Machine-learning estimates, not calculations

C-type Sc2O3, interstitial Na with a single As atom replacing Sc as its nearest neighbour; surrogate HSE06; binding energy associated with As_Sc(0) + Na_i(+1) → As_Sc–Na_i(+1) 0.43 eV
bixbyite In2O3, Se_O substitution paired with Y in place of one In atom; ML-predicted HSE06; equilibrium binding energy at the conduction band's bottom -0.17 eV